Estimates, from a fitted model

As for Pb0.552Cd0.2648Ca0.0082Sr0.175F2, its ML-estimated refractive index is 1.69.
The ML-estimated refractive index shown by AlBrF$_{8}$ is 1.35.